| Compound | Space group | Theory | Bulk elastic modulus [GPa] |
|---|---|---|---|
| tetragonal MgSc5 | P4/mmm, No. 123 | ML-r²SCAN | 53 |
| CoEuO3 perovskite | - | ML-r²SCAN | 196 |
| orthorhombic ZnCaSrAsP | Cmc21, No. 36 | ML-r2SCAN+rVV10 | 54 |
| tetragonal BiSnW8 | P4/mmm, No. 123 | ML-r2SCAN+rVV10 | 130 |